formula & method & remark & result \\
\hline
non-crystalline (TiO$_2$)$_{0.556}$(SiO$_2$)$_{0.333}$(P$_2$O$_5$)$_{0.111}$ & ML-r2SCAN with HSE06's shift & a learned potential made the glass; this method failed a lab check & estimated Tauc-plot optical bandgap 4.4 eV \\
Ni with P in solid solution (650 K) & ML-r²SCAN & - & Gibbs energy of GB segregation -1.0 eV \\